Machine-learning estimates, not calculations

| compound | method | remark | work of separation [J/m²] |
|---|---|---|---|
| Sr3SnO(110) (Pm-3m) with a TbMg(110) (Pm-3m) overlayer | estimated r2SCAN+rVV10 | - | 0.99 |
| Si(110) (Fd-3m) with an Ir(110) (Fm-3m) overlayer | estimated r2SCAN+rVV10 | this method failed a lab check: work of separation | 5.2 |
| Ca3SnO(100) (Pm-3m) with a Ni(111) (Fm-3m) overlayer | estimated r2SCAN+rVV10 | this method failed a lab check: work of separation | 1.29 |
| Ce(001)/B-ended W2B(001) interface | estimated r2SCAN+rVV10 | this method has passed no lab check, and failed one on pairs that react | 3.69 |